Estimates, from a fitted model

Columns: ML-estimated formation enthalpy per atom [eV/atom]; ML-estimated modulus of compression [GPa]
V2Na2SO9 is -2.15 43
Tl6MoO12 is -1.03 130
Pt3GaNa6Cl21 is -1.27 17
LaGa2P3 is -0.87 77
Sr4SeS5 is -1.93 47
CuGe is 0.00 100
Ta7GdO19 is -3.18 190
NdH12I3O6 is -1.19 19
Sn5Mn2 is -0.06 60
Re2CaO8 is -2.03 27
Nb0.99Ta0.01S1.043 is -1.07 170
Cd3Eu is -0.32 43
MoCa3O6 is -2.94 120
La2Au is -0.56 47
SbFe2 is 0.02 100
SrLi2Cl4 is -2.43 30
Rh3Tl2Rb9F20 is -2.49 36
BaAl4Ir is -0.58 71
Pr3Al2Co3NiO13 is -2.65 170
MgGe2 is -0.12 54
TbCl3O9 is -0.73 31
Lu3CoGeRu9C3 is -0.37 240
SrLi2 is -0.02 12
Hg2Ce3 is -0.41 42